Rough figures, taken from calculations and perturbed at random.

If you need the vacancy formation energy for diffusion of Cu-site In via Cu vacancies in fcc copper, approximate r²SCAN gives 1.00 eV.
System: diffusion of Ag-site Cu via Ag vacancies in fcc silver; functional: approximate r²SCAN; vacancy formation energy: 0.64 eV.
Question: For Ru migration by the vacancy mechanism in Nb (Im-3m, bcc, on Nb's site, paired with a vacancy of Nb), what is the vacancy formation energy in approximate r²SCAN? Answer: 2.8 eV.
The approximate r²SCAN result for the vacancy formation energy of Re migration by the vacancy mechanism in Pt (Fm-3m, fcc, on Pt's site, paired with a vacancy of Pt) is 0.06 eV.
